Machine-learning estimates for known or invented materials (not calculations).

Formula; Theory; Remark; Work per unit area to separate the interface into two free surfaces [J m⁻²]
tetragonal FeF2 (101) on an orthorhombic Hf3AlN (001) substrate; ML-r2SCAN+rVV10; this method failed a lab check; 2.40
rhombohedral La4Ti3O12 (10-14) on a cubic CaO (100) substrate; ML-r2SCAN+rVV10; this method failed a lab check; 1.02
ReO3-type ScF3 (110) on a rhombohedral Al2O3 (0001) substrate; ML-r2SCAN+rVV10; this method failed a lab check; 1.53
face-centered cubic Pt (100) on a tetragonal NdOBr (001) substrate; ML-r2SCAN+rVV10; this method failed a lab check; 0.63
tetragonal Ca4As2O (101) on a ferroelectric orthorhombic HfO2 (110) substrate; ML-r2SCAN+rVV10; this method failed a lab check; 1.78
anti-K2NiF4-type Ca4P2O (001) on a cubic AlP (110) substrate; ML-r2SCAN+rVV10; this method failed a lab check; 0.77
orthorhombic BaPd (111) on a β-ZrMo2O8 (11-1) substrate; ML-r2SCAN+rVV10; this method failed a lab check; 1.73
orthorhombic AlInN2 (100) [wurtzite (11-20)] on a trigonal SiO2 (01-11) substrate, fit 3; ML-r2SCAN+rVV10; this method failed a lab check; 2.22
hexagonal Ti (10-10) on a tetragonal SnF4 (001) substrate; ML-r2SCAN+rVV10; this method failed a lab check; 4.80
cubic TiW (110) [bcc (110)] on an orthorhombic Sb2S3 (100) substrate; ML-r2SCAN+rVV10; this method failed a lab check; 3.21
cubic BaO (100) on a cubic antiperovskite Ca3PN (110) substrate; ML-r2SCAN+rVV10; this method failed a lab check; 0.77
rhombohedral KDyS2 (10-14) on a B3 AlSb (111)B substrate; ML-r2SCAN+rVV10; this method failed a lab check; 0.80
F-43m AlP(110) on Pm-3m KMgH3(100), fit 3; ML-r2SCAN+rVV10; this method failed a lab check; 0.81
Fm-3m LiF(100) on P63/mmc V2GaC(0001); ML-r2SCAN+rVV10; this method failed a lab check; 0.77
rhombohedral Fe2O3 (01-12) on a D019 Ti3Al (0001) substrate; ML-r2SCAN+rVV10; this method failed a lab check; 4.27
C2/m Sb2AsS2(20-1) on C2/m MnPS3(001); ML-r2SCAN+rVV10; this method failed a lab check; 0.26
tetragonal NbAs (001) on a rhombohedral AgInO2 (01-12) substrate; ML-r2SCAN+rVV10; this method failed a lab check; 3.27
cubic BP (110) on a hexagonal MgB2 (10-11) substrate; ML-r2SCAN+rVV10; this method failed a lab check; 2.37
tetragonal TaP (101) on a body-centered cubic W (110) substrate; ML-r2SCAN+rVV10; this method failed a lab check; 4.66
face-centered cubic Al (110) on a cubic CaO (100) substrate; ML-r2SCAN+rVV10; this method failed a lab check; 0.94
P63/mmc C(0001) on Pnma Ca2Si(011); ML-r2SCAN+rVV10; this method failed a lab check; 0.60
orthorhombic perovskite NaMgF3 (001) on a cubic LaAlO3 (100) substrate; ML-r2SCAN+rVV10; this method failed a lab check; 1.85
P63/mmc Ru(0001) on Aea2 Si2CN4(100); ML-r2SCAN+rVV10; this method failed a lab check; 1.92
body-centered cubic Ta (100) on a hexagonal WC (10-10) substrate, fit 2; ML-r2SCAN+rVV10; this method failed a lab check; 5.44
B3 AlSb (111)A on a hexagonal Hf2S (0001) substrate, fit 3; ML-r2SCAN+rVV10; this method failed a lab check; 2.74
cubic SiGe (110) on a high-temperature hexagonal BaAl2O4 (0001) substrate; ML-r2SCAN+rVV10; this method failed a lab check; 1.42
R-3m PdCoO2(01-15) on Fddd BaAu2P4(111); ML-r2SCAN+rVV10; this method failed a lab check; 2.23
trigonal Ge2Sb2Te5 (0001) on an orthorhombic YAlO3 (110) substrate; ML-r2SCAN+rVV10; this method failed a lab check; 0.37
TaN (11-20) (P-6m2) on a tetragonal SrS2 (100) substrate; ML-r2SCAN+rVV10; this method failed a lab check; 2.46
cubic K2Se (111) on a rhombohedral InSe (0001) substrate; ML-r2SCAN+rVV10; this method failed a lab check; 0.21
rhombohedral Sb2Te3 (0001) on a P-Ti3AlC (100) substrate; ML-r2SCAN+rVV10; this method failed a lab check; 1.58
Im-3m Li(110) on P42/mnm MgH2(100); ML-r2SCAN+rVV10; this method failed a lab check; 0.90